* ML SnS supported on PdBi<sub>2</sub>: ML-r2SCAN+rVV10 with HSE06 band edges (remark: this method failed a lab check) electron barrier 0.79 eV
* monolayer SnO on Au(111): ML-r2SCAN+rVV10 with HSE06 band edges (remark: this method failed a lab check) electron barrier 1.49 eV
* ML BiOCl supported on ZrSiSe: ML-r2SCAN+rVV10 with HSE06 band edges (remark: this method failed a lab check) electron barrier 0.22 eV
* ML GeS supported on Pd(100): ML-r2SCAN+rVV10 with HSE06 band edges (remark: this method failed a lab check) electron barrier 0.99 eV
* ML ZrS<sub>2</sub> supported on NbS<sub>2</sub>: ML-r2SCAN+rVV10 with HSE06 band edges (remark: this method failed a lab check) electron barrier 1.13 eV
* ML HfSe<sub>2</sub> supported on Ti<sub>3</sub>C<sub>2</sub>Cl<sub>2</sub>: ML-r2SCAN+rVV10 with HSE06 band edges (remark: this method failed a lab check) electron barrier 0.23 eV
* ML Bi<sub>2</sub>Se<sub>3</sub> supported on Co(10-10): ML-r2SCAN+rVV10 with HSE06 band edges (remark: this method failed a lab check) electron barrier -0.58 eV
* ML MoTe<sub>2</sub> supported on Pb(100): ML-r2SCAN+rVV10 with HSE06 band edges (remark: this method failed a lab check) electron barrier 0.47 eV
* ML SnS supported on In(001): ML-r2SCAN+rVV10 with HSE06 band edges (remark: this method failed a lab check) electron barrier 0.81 eV
* ML PtTe<sub>2</sub> supported on ZrN(100): ML-r2SCAN+rVV10 with HSE06 band edges (remark: this method failed a lab check) electron barrier 0.60 eV
* ML α-In<sub>2</sub>Se<sub>3</sub> (tetrahedral In down) supported on Re(0001): ML-r2SCAN+rVV10 with HSE06 band edges (remark: this method failed a lab check) electron barrier 0.14 eV
* ML InSe supported on Fe(110): ML-r2SCAN+rVV10 with HSE06 band edges (remark: this method failed a lab check) electron barrier 0.65 eV
* ML WSSe (Se side down) supported on PdTe<sub>2</sub>: ML-r2SCAN+rVV10 with HSE06 band edges (remark: this method failed a lab check) electron barrier 1.37 eV
* ML PtSe<sub>2</sub> supported on Au(100): ML-r2SCAN+rVV10 with HSE06 band edges (remark: this method failed a lab check) electron barrier 0.86 eV
* ML GaTe supported on RhTe<sub>2</sub>: ML-r2SCAN+rVV10 with HSE06 band edges (remark: this method failed a lab check) electron barrier 1.07 eV
* ML TiS<sub>3</sub> supported on Cd(0001): ML-r2SCAN+rVV10 with HSE06 band edges (remark: this method failed a lab check) electron barrier 0.17 eV
* ML Bi<sub>2</sub>Te<sub>3</sub> supported on Pt(110): ML-r2SCAN+rVV10 with HSE06 band edges (remark: this method failed a lab check) electron barrier -0.45 eV
* ML PtSe<sub>2</sub> supported on Sc(0001): ML-r2SCAN+rVV10 with HSE06 band edges (remark: this method failed a lab check) electron barrier 1.38 eV
* ML SnS supported on IrO<sub>2</sub>(110): ML-r2SCAN+rVV10 with HSE06 band edges (remark: this method failed a lab check) electron barrier 1.14 eV
* monolayer GeSe on Pd(110): ML-r2SCAN+rVV10 with HSE06 band edges (remark: this method failed a lab check) electron barrier 1.00 eV
* ML MoSSe (Se side down) supported on ZrSiS: ML-r2SCAN+rVV10 with HSE06 band edges (remark: this method failed a lab check) electron barrier 1.25 eV
* ML BiOBr supported on Bi(01-12): ML-r2SCAN+rVV10 with HSE06 band edges (remark: this method failed a lab check) electron barrier -0.34 eV
* monolayer SnO on Al(111): ML-r2SCAN+rVV10 with HSE06 band edges (remark: this method failed a lab check) electron barrier 1.57 eV
* ML InSe supported on Zn(0001): ML-r2SCAN+rVV10 with HSE06 band edges (remark: this method failed a lab check) electron barrier 0.21 eV
* ML PtTe<sub>2</sub> supported on Ni(100): ML-r2SCAN+rVV10 with HSE06 band edges (remark: this method failed a lab check) electron barrier 0.99 eV
* monolayer MoS2 on Sb(01-12): ML-r2SCAN+rVV10 with HSE06 band edges (remark: this method failed a lab check) electron barrier 0.33 eV
* ML GaSe supported on TiN(100): ML-r2SCAN+rVV10 with HSE06 band edges (remark: this method failed a lab check) electron barrier 0.26 eV
* ML α-In<sub>2</sub>Se<sub>3</sub> (tetrahedral In down) supported on Al(111): ML-r2SCAN+rVV10 with HSE06 band edges (remark: this method failed a lab check) electron barrier 0.22 eV
* monolayer MoTe2 on Ta(111): ML-r2SCAN+rVV10 with HSE06 band edges (remark: this method failed a lab check) electron barrier 0.63 eV
* ML phosphorene supported on Cr(110): ML-r2SCAN+rVV10 with HSE06 band edges (remark: this method failed a lab check) electron barrier 0.63 eV
* monolayer ZrSe2 on Sb(0001): ML-r2SCAN+rVV10 with HSE06 band edges (remark: this method failed a lab check) electron barrier 0.21 eV
* ML α-In<sub>2</sub>Se<sub>3</sub> (octahedral In down) supported on Nb(100): ML-r2SCAN+rVV10 with HSE06 band edges (remark: this method failed a lab check) electron barrier 0.08 eV